Surrogate-model predictions (not first-principles results).

the Sr0.5Pb0.5Sn0.75Ti0.25O3/K0.5Ag0.5SbO3 heterojunction on a (001) PrScO3 substrate was studied in an ML model of a dielectric-dependent hybrid with spin–orbit coupling (remark: this method failed a lab check), where its valence band lineup (Sr0.5Pb0.5Sn0.75Ti0.25O3 measured from K0.5Ag0.5SbO3) equals 0.2 eV. Within ML-r2SCAN+rVV10 with HSE06 band edges, the hexagonal Si3N4(10-10)/SnTe(100) heterojunction is found to have a valence band lineup (Si3N4 measured from SnTe) of -2.6 eV. Within ML-HSE06 with spin–orbit coupling, In0.3125Ga0.6875Sb/GaAs0.9375P0.0625 on GaSb(001) (remark: this method failed a lab check) is found to have a conduction band lineup (GaAs0.9375P0.0625 measured from In0.3125Ga0.6875Sb) of -0.6 eV. the SrAlZn2Cu2Au4 (001) surface in Imma, no. 74 was studied in an ML model of the study of adsorption in HSE06+D4 (starting from r2SCAN's structures), where its E_ads of COOH (HSE06+D4) equals -1.5 eV. Within ML-r2SCAN+rVV10, NiPtP4 in P2_1/c, no. 14 is found to have a m_h of 0.29 m0. a solid solution of nickel in gold at a temperature of 750 K was studied in ML-r2SCAN meta-GGA, where its Gibbs energy of GB segregation equals -0.2 eV. Within ML-r2SCAN meta-GGA, the Hf4Al3Si (111) surface in P1, no. 1 is found to have a WF of 4.1 eV. the Si(001)/ScPd interface, with segregated Ga was studied in ML-r2SCAN with HSE06 band edges (remark: this method failed a lab check), where its n-type barrier height equals 0.3 eV. Within ML-r2SCAN+rVV10, Al2Si4Te2Au3Se in Pnma, no. 62 is found to have a heat of formation of -0.2 eV per atom. Within ML-r2SCAN meta-GGA, Mg6AlGaRh8 in I4/mmm, no. 139 is found to have a bulk modulus B_0 of 148 GPa. Within ML-r2SCAN meta-GGA, the HfSc (211) surface in Pm-3m, no. 221 is found to have a WF of 3.4 eV. Within ML-HSE06 hybrid DFT, Ra7Ti8O24 in Pm-3m, no. 221 is found to have an estimated electronic band gap of 0.3 eV.